Rough figures, taken from calculations and perturbed at random

tetragonal rutile SnO2, N-for-O substitution adjacent to interstitial H by approximate HSE06 → E_bind ((N_O–H_i)^+1 formed from N_O^0 + H_i^+1, positive = bound) 0.14 eV
alpha-SnO, F-for-O substitution adjacent to a Na-for-Sn substitution by approximate HSE06 → E_bind (EF at the CBM, positive = bound) 0.2 eV
wurtzite GaN (P63mc), Zn on Ga's site next to interstitial F by approximate HSE06 (remark: Zn_Ga–F_i can rearrange into a lower defect; F_i can rearrange into a lower defect) → E_bind (neutral defects, positive = bound) 1.69 eV
BN (F-43m), Be on B's site next to a vacancy of N by approximate HSE06 → acceptor ionization energy (0/−1) 5.42 eV